Predictions of a model fitted to DFT for possibly hypothetical materials (not first-principles results).

- hexagonal Bi2Sb2TeSe7 (P-62m): ML-r²SCAN+rVV10 shear modulus μ 16 GPa
- cubic ZrRuFe6 intermetallic (Fm-3m): ML-r²SCAN bulk modulus B_0 167 GPa
- monoclinic magnesium platinum titanium oxide (Mg2PtTiO6) (P21/c), Pt_Mg: ML-HSE06 (remark: further charges may be stable) ε(+/0) − E_v 2.0 eV
- triclinic Li4Ni3Ti3V2O16 (P1): ML-r²SCAN estimated energy gap 1.5 eV
- triclinic C16H24Cu2NiO10S2 (P-1): ML-r²SCAN+rVV10 electron effective mass m* 17 mₑ
- GaAs1−xPx (x = 0.375)/AlxGa1−xAs (x = 0.3125), coherently strained to (001)-oriented Hg0.3125Mg0.6875S: ML-HSE06+SOC (remark: this method failed a lab check) VBO (GaAs0.625P0.375 − Al0.3125Ga0.6875As) 0.1 eV
- hexagonal Ba5Ta3O15Br (P63cm): ML-r²SCAN shear modulus μ 34 GPa
- hexagonal MnAgIn intermetallic (P63/mmc), (10-12)-oriented surface: ML-RPBE RPBE adsorption energy of O -0.1 eV
- monoclinic Cs2TeCl2F4 (C2/c), In_Cs: ML-r²SCAN with HSE06 band edges (remark: further charges may be stable) ε(0/−) − E_v 3.2 eV
- Ag4P2S7 (C2/c), H on S's site, in the growth that favours it most: ML-r²SCAN with HSE06 band edges (remark: further charges may be stable) formation energy with the Fermi level at midgap 1.4 eV
- tetragonal SrY2Sn9 intermetallic (P4/mmm): ML-r²SCAN plasma frequency ω_p 6.1 eV
- single-layer InSe contacted by Ir(100): ML-r²SCAN+rVV10 with HSE06 band edges (remark: this method failed a lab check) Schottky barrier height for electrons 0.8 eV
- Y2O3 (Pbcn), (010) surface: ML-r²SCAN+rVV10 specific surface energy 1.6 J m-2
- single-layer α-In2Se3 (tetrahedral In down) contacted by HfSiS: ML-r²SCAN+rVV10 unrelaxed work of separation W_sep 0.3 J m-2
- SrMg2Bi2(0001)/PrOBr(001) interface: ML-r²SCAN+rVV10 (remark: this method failed a lab check) ideal work of separation 0.3 J m-2
- Nb(110)/MnP-type PtSi(011) interface: ML-r²SCAN+rVV10 (remark: this method failed a lab check) ideal work of separation 3.7 J m-2
- Cd3ZnS4 (I-42m): ML-r²SCAN+rVV10 shear modulus μ 20 GPa
- Mg4Ta2O9 (P-3c1), Ta on Mg's site: ML-HSE06 (remark: further charges may be stable) ε(0/−) − E_v 5.1 eV
- (H3S)4PtHfF12 (P-1): ML-r²SCAN+rVV10 bulk modulus B_0 16 GPa
- hexagonal lead selenite (PbSeO3) (P63mc): ML-r²SCAN hole eff. mass 1.7 mₑ
- orthorhombic Al2GeSbTe6Pd2 (Cmmm): ML-r²SCAN+rVV10 shear modulus μ 21 GPa
- monoclinic Na7Al10CoS7O13 (P21): ML-r²SCAN hole eff. mass 9 mₑ
- monoclinic Mg4Cd2Ge9O24 (C2/m), temperature: 300: ML-r²SCAN direction-averaged phonon thermal conductivity of the isotopically pure crystal at 300 K from the Boltzmann transport equation with r2SCAN 6 W/m·K
- Zn2SnO4(001) [spinel (100)] on an InN(11-20) substrate: ML-r²SCAN+rVV10 with HSE06 band edges VBO (Zn2SnO4 − InN) -0.9 eV